Properties predicted by machine learning for possibly hypothetical materials

ML-r2SCAN+rVV10 run on ordered In0.875Al0.125Sb [F-43m, no. 216] finished: mean linear thermal expansion at 300 K = 5 ppm/K